Estimates, from a fitted model

# ML-estimated electrical resistivity [μΩ cm]; ML-estimated Vickers hardness [gigapascals]; ML-estimated room-temperature thermal conductivity [W/(m K)]
Mo<sub>2</sub>AlN 70 6.3 19.7
CeZn<sub>3</sub> 47.2 2.8 17.7